Estimated by a model fitted to DFT

hexagonal MoN (11-20) on top of hexagonal Re (10-11) by ML-estimated r2SCAN+rVV10 => work of interfacial separation 5.12 J/m^2
CsCl-type LiTl (111) on top of rhombohedral KPrS2 (0001) by ML-estimated r2SCAN+rVV10 (remark: this method failed a lab check: work of separation) => work of interfacial separation 0.41 J/m^2
Pd-terminated delafossite-structured PdCoO2 (0001) covered by V (110) by ML-estimated r2SCAN+rVV10 (remark: this method has passed no lab check, and failed one on pairs that react) => work of separation (WoS) 6.56 J/m^2
Fd-3m LaRu2(111) on P-3m1 La2O3(0001) by ML-estimated r2SCAN+rVV10 (remark: this method failed a lab check: work of separation) => work of interfacial separation 1.25 J/m^2
rhombohedral NiBr2 (0001) on top of orthorhombic AlInN2 (010) [wurtzite (10-10)] by ML-estimated r2SCAN+rVV10 => work of interfacial separation 0.41 J/m^2
TiSi2-type RuAl2 (111) on top of cubic Pr2O3 (110) by ML-estimated r2SCAN+rVV10 => work of interfacial separation 1.74 J/m^2
rhombohedral RbHoO2 (0001) on top of hexagonal CdS (10-10) by ML-estimated r2SCAN+rVV10 => work of interfacial separation 0.33 J/m^2
hexagonal PtSn (10-10) on top of orthorhombic InPO4 (010) by ML-estimated r2SCAN+rVV10 (remark: this method failed a lab check: work of separation) => work of interfacial separation 0.85 J/m^2
P6/mmm MgB2(0001) on P-6m2 WC(10-10) by ML-estimated r2SCAN+rVV10 => work of interfacial separation 4.51 J/m^2
cubic NaCl (100) on top of monoclinic Y2S3 (10-1) by ML-estimated r2SCAN+rVV10 => work of interfacial separation 0.4 J/m^2
FeB-structured TiSi (210) covered by Tl (0001) by ML-estimated r2SCAN+rVV10 (remark: this method has passed no lab check, and failed one on pairs that react) => work of separation (WoS) 1.18 J/m^2
B2 TiRe (110) on top of fcc Rh (100) by ML-estimated r2SCAN+rVV10 => work of interfacial separation 5.94 J/m^2
cubic RbHgF3 (110) on top of cubic CdSe (110) by ML-estimated r2SCAN+rVV10 => work of interfacial separation 0.92 J/m^2
rock-salt TbAs (100) on top of orthorhombic PbBi2S4 (001) by ML-estimated r2SCAN+rVV10 (remark: this method failed a lab check: work of separation) => work of interfacial separation 0.7 J/m^2
M'-GdTaO4 (001) on top of monoclinic HfZrO4 (102) [ferroelectric hafnia (210)] by ML-estimated r2SCAN+rVV10 => work of interfacial separation 1.77 J/m^2
Cu3Au-type PaIr3 (100) on top of tetragonal Mo2B (101) by ML-estimated r2SCAN+rVV10 => work of interfacial separation 5.29 J/m^2